| formula | functional | remark | conduction band discontinuity (barrier for electrons) [eV] |
|---|---|---|---|
| amorphous Lu0.8Ti0.2O1.6 on 3C-SiC | ML-r²SCAN with hybrid band edges | a learned potential made the glass; this method failed a lab check | 2.5 |